Surrogate-model predictions

compound & space group & case & theory & result \\
\hline
beta-Si3N4 & P63/m & Li on Si's site next to Sn on Si's site & ML-predicted HSE06 & binding energy (positive if they attract) (Li_Si(+1) + Sn_Si(0) → Li_Si–Sn_Si(+1)) 0.57 eV \\
antiferrodistortive SrTiO$_3$ & - & magnesium substitutional on strontium complexed with an aluminum substitutional on titanium & surrogate HSE06 & binding energy (positive if they attract) (Fermi level at the host's own trapped hole's level) 0.14 eV \\
diamond (C) & - & substitutional magnesium atom complexed with a substitutional silver atom & ML-predicted HSE06 & binding energy (positive if they attract) (Ag_C(0) + Mg_C(0) → Ag_C–Mg_C(0)) 7.91 eV \\
cubic Sc$_2$O$_3$ & No. 206 & lithium interstitial defect complexed with a fluorine substitutional on oxygen & ML-estimated HSE06 & binding energy (positive if they attract) (F_O(-1) + Li_i(-1) → F_O–Li_i(-2)) 0.4 eV \\
zinc-blende GaAs & F-43m & C on As's site next to interstitial Cu & surrogate HSE06 & binding energy (positive if they attract) (Fermi level at mid-gap) 0.53 eV \\
rutile GeO2 & P42/mnm & I on O's site next to Li on Ge's site & ML-predicted HSE06 & binding energy (positive if they attract) (I_O(+1) + Li_Ge(+1) → I_O–Li_Ge(+2)) 3.97 eV \\
hexagonal BN & - & nitrogen interstitial complexed with a zirconium substitutional on boron & ML-predicted HSE06 & binding energy (positive if they attract) (Fermi level at the valence band's top) -0.05 eV \\
monoclinic HfO$_2$ & - & beryllium interstitial defect complexed with a tungsten substitutional on hafnium & ML-estimated HSE06 & binding energy (positive if they attract) (W_Hf(-1) + Be_i(0) → W_Hf–Be_i(-1)) 0.76 eV \\
zinc-blende CdTe & F-43m & O on Te's site next to Zn on Cd's site & surrogate HSE06 & binding energy (positive if they attract) (Fermi level at mid-gap) -0.02 eV \\
HfZrO4 & Pc & Si on Zr's site next to interstitial Cr, an ordered alloy & estimated HSE06 & binding energy (positive if they attract) (Si_Zr(0) + Cr_i(+3) → Si_Zr–Cr_i(+3)) 1.52 eV \\
hexagonal La2O3 & P-3m1 & Hf on La's site next to K on La's site & surrogate HSE06 & binding energy (positive if they attract) (Hf_La(0) + K_La(-2) → Hf_La–K_La(-2)) 0.39 eV \\
baddeleyite (ZrO$_2$) & - & fluorine interstitial defect complexed with an indium substitutional on zirconium & ML-estimated HSE06 & binding energy (positive if they attract) (between neutral defects) 1.46 eV \\